Estimated by a model fitted to DFT

Q: What does estimated HSE06 give for a complex of In replacing a Ga atom and the N vacancy in alpha-GaN (remark: shallow levels aren't counted)?
A: The (+2/+1) level measured from the valence band maximum is 0.21 eV.

Task: estimate the surrogate HSE06 result for the B_In-K_i complex in zinc-blende InP.
Answer: binding energy of the pair in charge state +1 0.07 eV

Q: What does surrogate HSE06 give for a Mo_Zn substitution beside a Ge atom occupying a Zn site in wurtzite ZnO?
A: The binding energy at E_F = the valence band's top is -2.24 eV.

Q: What does ML-predicted HSE06 give for a missing N atom beside F replacing a N atom in cubic BN?
A: The neutral binding energy is 1.82 eV.

Task: estimate the ML-estimated HSE06 result for substitutional tin on the carbon sublattice next to a chromium interstitial in C (Fd-3m).
Answer: equilibrium binding energy at the conduction band's bottom 1.52 eV

Q: What does ML-HSE06 give for a nearest-neighbor pair of an extra, interstitial Cu atom and Mg replacing a Hf atom in polar orthorhombic HfO2 (remark: shallow levels aren't counted)?
A: The +1/0 charge-state transition energy above the VBM is 1.06 eV.

Q: What does surrogate HSE06 give for the -2 state of vacancy-assisted Hf on Ca sites (with V_Ca) in CaF2 (Fm-3m) (fluorite-type)?
A: The diffusion barrier is 2.4 eV.

Task: estimate the ML-estimated HSE06 result for the first-neighbour pair formed by the F interstitial and interstitial Mn in α-Al2O3 (R-3c) (remark: shallow levels aren't counted).
Answer: transition level above valence band (+3/+2) 1.21 eV

Task: estimate the estimated HSE06 result for an extra, interstitial beryllium atom next to interstitial gallium in beta-Ga2O3 (C2/m).
Answer: binding energy, neutral complex from neutral partners 0.72 eV

Q: What does surrogate HSE06 give for carbon at an oxygen site next to interstitial oxygen in α-quartz SiO2?
A: The binding energy associated with C_O(-2) + O_i(-2) → C_O–O_i(-4) is -2.24 eV.

Task: estimate the ML-estimated HSE06 result for beryllium replacing a zinc atom next to a niobium atom occupying an indium site in crystalline InGaZnO4, with Ga and Zn ordered in rows.
Answer: binding energy evaluated at mid-gap 0.12 eV

Task: estimate the ML-predicted HSE06 result for interstitial iron beside the zirconium vacancy in HfZrO4 (Pc) (an ordered alloy) (remark: shallow levels aren't counted).
Answer: energy of the -3/-4 transition above the valence band top 4.99 eV